Estimates, from a fitted model

For each compound: ML-estimated volume per atom [Å³ per atom]; ML-estimated melting point T_m [kelvin]
Ag₂B₂HfO₆ (R3̄m): 11.72, 1368
Cs₂H₇MgSc (Pnma): 16.67, 834
Cl₂CsGe₄Mn₂O₂₄Ru₂: 16.07, 914
AsCa₂: 27.0, 1824
As₂CaSr₂: 31.0, 1623
BaFHSe (P2₁2₁2₁): 20.7, 856
Ti₃Al₂Ni₀.₅Ge₀.₅N (Fd3̄m): 13.58, 1880
C₅H₆Cl₂HgI₂O₂: 16.74, 460
F₅Li₃Mn: 10.63, 1010
RhI2: 29.8, 853
Ir₀.₂₅S₀.₇₅: 16.43, 1449
Cr₇S₈: 15.73, 1527
FMgS₃: 19.08, 728
KEuVO4 (Pnma): 14.56, 1586
Lu2ZnO4 (I4/mmm): 13.24, 2158
H5RhC3BrNO2: 12.63, 538